Learned estimates of DFT results for known or invented materials (not calculations).

With ML-hybrid DFT (HSE06), we obtain for hexagonal Hf3S4 (space group P63/m) a predicted energy band gap of 0.00 eV.
With ML-r2SCAN+rVV10, we obtain for a film of rhombohedral bismuth(0001) on cubic zinc sulfide (110) (remark: this method failed a lab check) a separation work of 0.29 J m-2.
Calculations on tetragonal AcRh2As2 (space group I4/mmm) with ML-DFT (r2SCAN) yield an E_f of -0.99 eV/atom.
Calculations on a palladium(100) contact to 1L bismuth oxychloride with ML-r2SCAN+rVV10 with HSE06 band edges (remark: this method failed a lab check) yield a Schottky barrier to the conduction band of 0.01 eV.
Calculations on hexagonal BaFe2Ga9(11-22) surface (space group P6/mmm) with ML-RPBE yield a vacuum work function of 3.82 eV.
With ML-DFT (r2SCAN), we obtain for the (110) surface of Y2RhIr3Ge4 (space group P-4m2) a surface energy of 1.56 J m-2.
With ML-DFT (r2SCAN), we obtain for tetragonal Zr2InSi64BiPd3 (space group I-42d) a G of 57 GPa.
With ML-RPBE, we obtain for the (010) surface of PdGe (space group C2/m) a RPBE adsorption energy of O of 0.65 eV.
With ML-SCAN, we obtain for orthorhombic AgC2N3 (space group Pnma) an E_f of 0.26 eV/atom.
With ML-r2SCAN with HSE06 band edges, we obtain for a Si atom occupying a Sn lattice site (SiSn) in tetragonal Mg2SnGeP4 (space group I-4) (remark: further charges may be stable) a (-/0) defect level above the top of the valence band of 2.41 eV.
With an ML model of the study of a defect (r2SCAN+rVV10, against HSE06's band edges), we obtain for Cd on Al's site in Al4Sb3As (space group P-43m) (remark: further charges may be stable) a formation energy of the defect with the Fermi level at mid-gap, under growth conditions that favour it of 0.33 eV.
With ML-r2SCAN+rVV10 with HSE06 band edges, we obtain for Pm-3m NdCd(100) on P4mm PbTiO3(210) (remark: this method failed a lab check; 4f levels left out) a Schottky barrier to the conduction band of 0.25 eV.
With ML-DFT (r2SCAN), we obtain for orthorhombic TaNbIrPt (space group Pmmm) an electrical resistivity at 300 K of 11.4 uOhm cm.
Calculations on tetragonal Ti8GaCu4Au3 (space group P4/mmm) with ML-DFT (r2SCAN) yield an E_f of -0.27 eV/atom.
With ML-r2SCAN with HSE06 band edges, we obtain for a N vacancy (VN) in cubic LiN (space group Fm-3m) (remark: further charges may be stable) a (0/+) defect level above the top of the valence band of 1.79 eV.
Calculations on rhombohedral SVO3 (space group R-3) with ML-r2SCAN+U yield a bulk modulus B0 of 64 GPa.